Estimates for ideal, clean interfaces

With ML-predicted r²SCAN+rVV10, we obtain for Ti₅Si₃(101̄0) [P6₃/mcm] covered by HfB₂(112̄0) [P6/mmm] a work per unit area to separate the interface into two free surfaces of 4.49 J/m². Calculations on In₂Ge₂O₇(111) [C2/m] covered by Al(100) [Fm3̄m] with ML-predicted r²SCAN+rVV10 (remark: this method failed a lab check: work of separation) yield a work per unit area to separate the interface into two free surfaces of 2.3 J/m². Calculations on Pm-3m NbRh3(111) on P4/mmm MnIr(101) with ML-predicted r²SCAN+rVV10 yield a work per unit area to separate the interface into two free surfaces of 5.08 J/m². With ML-predicted r²SCAN+rVV10, we obtain for a film of Fe(110) on B-ended aluminium diboride-structured NbB₂(0001) (remark: this method has passed no lab check, and failed one on pairs that react) a reversible work per unit area to separate the interface into two free surfaces of 4.7 J/m².